Machine-learning estimates, not calculations

At the surrogate r2SCAN meta-GGA level, migration of the Ge interstitial in GaN [P6$_3$mc] (wurtzite, neutral) shows a migration barrier of 1.2 eV.
According to ML-predicted HSE06 hybrid DFT, C on N's site next to Sn on Si's site in β-Si3N4 [P63/m] (remark: shallow levels aren't counted) has a charge-state transition level (0/-1) under the CBM of 3.72 eV.
At the surrogate HSE06 hybrid DFT level, the complex formed by a Be-for-Hf substitution and the O self-interstitial in HfO$_2$ [Pca2$_1$] (remark: shallow levels aren't counted) shows a charge-state transition level (-2/-4) referenced to the VBM of 2.81 eV.
At the ML-HSE06 hybrid DFT level, the complex formed by an Al-for-C substitution and a B-for-C substitution in 4H-SiC (remark: shallow levels aren't counted) shows a charge-state transition level (+1/0) referenced to the VBM of 0.81 eV.
According to surrogate HSE06 hybrid DFT, the complex formed by a Ga-for-Ce substitution and a Sn-for-Ce substitution in ceria (CeO$_2$) [Fm$\bar{3}$m] (remark: shallow levels aren't counted) has a charge-state transition level (+2/+1) referenced to the VBM of 0.54 eV.
According to estimated HSE06 hybrid DFT, the complex formed by a N-for-O substitution and an O vacancy defect in cuprite (Cu$_2$O) (remark: shallow levels aren't counted) has a charge-state transition level (+1/0) referenced to the VBM of 0.2 eV.
At the estimated HSE06 hybrid DFT level, the complex formed by a Zn-for-Si substitution and an interstitial Fe atom in low quartz (SiO$_2$) shows a binding energy (positive means attraction) for neutral defects of 5.76 eV.
At the ML-predicted HSE06 hybrid DFT level, In on Al's site next to a vacancy of Al in wurtzite AlN [P63mc] shows a binding energy (positive means attraction) for p-type limit, E$_F$ = E$_v$ of 0.01 eV.